Estimated by a model fitted to DFT

Formula	Theory	Interfacial work of separation [J m-2]
cubic V(100) on hexagonal Cd(10-11)	estimated r2SCAN+rVV10	2.82
BaSnF6 (11-20) [R-3] grown on BaTiF6 (11-20) [R-3m]	estimated r2SCAN+rVV10	0.71